# Neural-network predictions for materials that may not exist (not calculations)

When trigonal SrBr2O6 [P-3] is calculated with ML-r²SCAN, the predicted band gap E_g is 4.96 eV.
We ran ML-r²SCAN on trigonal Co2HfGe2S [P3m1] and found that its predicted band gap E_g is 0.00 eV.